Machine-learning estimates, not calculations

When Cd(0001) on PtSi(210) (MnP type) is calculated with surrogate r2SCAN+rVV10 (remark: this method has passed no lab check, and failed one on pairs that react), the work of separation is 1.6 J/m².

When a film of YGe(010) on LaSe(100) is calculated with surrogate r2SCAN+rVV10, the work of separation is 1.2 J/m².

We ran surrogate r2SCAN+rVV10 on a film of RuAl(100) on InGaAs2(001) [zincblende (100)] (remark: this method failed a lab check: work of separation) and found that its work of separation is 4 J/m².

When Al(001) on TiAl-terminated Ti3AlC(111) (antiperovskite type) is calculated with surrogate r2SCAN+rVV10 (remark: this method has passed no lab check, and failed one on pairs that react), the work of separation is 3.3 J/m².

When Pm-3m TmTl(100) on P63/mmc MoS2(0001) is calculated with surrogate r2SCAN+rVV10 (remark: this method failed a lab check: work of separation), the work of separation is 2 J/m².

We ran surrogate r2SCAN+rVV10 on P63/mmc NiSb(10-10) on Pm-3m Cu3Au(100) and found that its work of separation is 2.1 J/m².

We ran surrogate r2SCAN+rVV10 on a film of Nb2GaC(0001) on Ag2MoO4(111) (remark: this method failed a lab check: work of separation) and found that its work of separation is 2.3 J/m².

When a film of MgTe2(110) on SrGd2O4(001) is calculated with surrogate r2SCAN+rVV10, the work of separation is 0.7 J/m².